Task: estimate the ML-r2SCAN+rVV10 result for Cmce Ga(001) on Ia-3 Sc2O3(100) (remark: this method failed a lab check).
Answer: work of separation 1.28 J/m²

Task: estimate the ML-DFT (r2SCAN) result for a solid solution of thallium in aluminum at a temperature of 400 K.
Answer: free energy of segregation to grain boundaries -0.77 eV